NiGe(101)/BaO2(001) by ML-r2SCAN+rVV10 with HSE06 band edges (remark: this method failed a lab check) -> n-type Schottky barrier 2.62 eV
Cmcm ScSi(010) on C2/c GdNbO4(010) by ML-r2SCAN+rVV10 with HSE06 band edges (remark: this method failed a lab check; 4f levels left out) -> n-type Schottky barrier 0.49 eV
tetragonal YSi2(103)/BeS(110) by ML-r2SCAN+rVV10 with HSE06 band edges (remark: this method failed a lab check) -> n-type Schottky barrier 1.60 eV
NiSi2(110)/CaHI(001) by ML-r2SCAN+rVV10 with HSE06 band edges (remark: this method failed a lab check) -> n-type Schottky barrier 1.80 eV
Fe(110)/HgCdTe2(001) [zincblende (100)] by ML-r2SCAN+rVV10 with HSE06 band edges (remark: this method failed a lab check) -> n-type Schottky barrier -0.29 eV
V2B3(010)/Mg2SiO4(100) by ML-r2SCAN+rVV10 with HSE06 band edges (remark: this method failed a lab check) -> n-type Schottky barrier 1.76 eV
Fe(110)/cubic C(111) by ML-r2SCAN+rVV10 with HSE06 band edges (remark: this method failed a lab check) -> n-type Schottky barrier 4.33 eV
Cr5B3(101)/Zn2SnO4(100) [spinel (110)] by ML-r2SCAN+rVV10 with HSE06 band edges (remark: this method failed a lab check) -> n-type Schottky barrier 0.00 eV
ZrSi2(010)/BaGeF6(11-20) by ML-r2SCAN+rVV10 with HSE06 band edges (remark: this method failed a lab check) -> n-type Schottky barrier 1.11 eV
IrO2(110)/SrHfO3(010) by ML-r2SCAN+rVV10 with HSE06 band edges (remark: this method failed a lab check) -> n-type Schottky barrier 3.51 eV
YSb(100)/ZnSe(110) by ML-r2SCAN+rVV10 with HSE06 band edges (remark: this method failed a lab check) -> n-type Schottky barrier 0.75 eV
Pm-3m TbZn(110) on Fm-3m BaF2(111) by ML-r2SCAN+rVV10 with HSE06 band edges (remark: this method failed a lab check; 4f levels left out) -> n-type Schottky barrier 1.69 eV
CoB(210)/Ba2ZrS4(001) by ML-r2SCAN+rVV10 with HSE06 band edges (remark: this method failed a lab check) -> n-type Schottky barrier -0.60 eV
Fm-3m LaS(100) on Pm-3m SrTiO3(100) by ML-r2SCAN+rVV10 with HSE06 band edges (remark: this method failed a lab check) -> n-type Schottky barrier 0.06 eV
Ru(10-11)/CaCd2Sb2(0001) by ML-r2SCAN+rVV10 with HSE06 band edges (remark: this method failed a lab check) -> n-type Schottky barrier 0.14 eV
TaAs(103)/SiB3(010) by ML-r2SCAN+rVV10 with HSE06 band edges (remark: this method failed a lab check) -> n-type Schottky barrier 0.75 eV
ZrRu(100)/Sr2ZnN2(001) by ML-r2SCAN+rVV10 with HSE06 band edges (remark: this method failed a lab check) -> n-type Schottky barrier 0.43 eV
LuS(100)/Mg2Ge(111) by ML-r2SCAN+rVV10 with HSE06 band edges (remark: this method failed a lab check) -> n-type Schottky barrier -0.14 eV
hexagonal Co(0001)/tetragonal HfO2(100) by ML-r2SCAN+rVV10 with HSE06 band edges (remark: this method failed a lab check) -> n-type Schottky barrier 2.47 eV
β-W(100)/Hf2N2S(01-11), lattice match 3 by ML-r2SCAN+rVV10 with HSE06 band edges (remark: this method failed a lab check) -> n-type Schottky barrier 0.29 eV
Co2FeAl(111)/CaZn2As2(0001), lattice match 3 by ML-r2SCAN+rVV10 with HSE06 band edges (remark: this method failed a lab check) -> n-type Schottky barrier 0.66 eV
Mo(110)/ScAlN2(010) [wurtzite (10-10)] by ML-r2SCAN+rVV10 with HSE06 band edges (remark: this method failed a lab check) -> n-type Schottky barrier 1.72 eV
HoRh(100)/SrS(100) by ML-r2SCAN+rVV10 with HSE06 band edges (remark: this method failed a lab check; 4f levels left out) -> n-type Schottky barrier 0.76 eV
Nb2GaC(0001)/BaHI(001) by ML-r2SCAN+rVV10 with HSE06 band edges (remark: this method failed a lab check) -> n-type Schottky barrier 0.84 eV
Be(0001)/ZnPdF6(01-12) by ML-r2SCAN+rVV10 with HSE06 band edges (remark: this method failed a lab check) -> n-type Schottky barrier 0.87 eV
HoMg(110)/BaO(100) by ML-r2SCAN+rVV10 with HSE06 band edges (remark: this method failed a lab check; 4f levels left out) -> n-type Schottky barrier -0.07 eV
NbP(001)/BaSrTi2O6(110) [perovskite (100)] by ML-r2SCAN+rVV10 with HSE06 band edges (remark: this method failed a lab check) -> n-type Schottky barrier 0.21 eV
Pm-3m YMg(100) on P212121 BeO2H2(001) by ML-r2SCAN+rVV10 with HSE06 band edges (remark: this method failed a lab check) -> n-type Schottky barrier 1.57 eV
Fm-3m Au(111) on P21/c La2SiO5(010) by ML-r2SCAN+rVV10 with HSE06 band edges (remark: this method failed a lab check) -> n-type Schottky barrier 3.57 eV
W2C(101)/GeS(100) by ML-r2SCAN+rVV10 with HSE06 band edges (remark: this method failed a lab check) -> n-type Schottky barrier 0.63 eV
Cmcm ScSi(010) on P2/c InNbO4(010) by ML-r2SCAN+rVV10 with HSE06 band edges (remark: this method failed a lab check) -> n-type Schottky barrier 0.73 eV
Nd(0001)/Ca2SiO4(100) by ML-r2SCAN+rVV10 with HSE06 band edges (remark: this method failed a lab check; 4f levels left out) -> n-type Schottky barrier 1.08 eV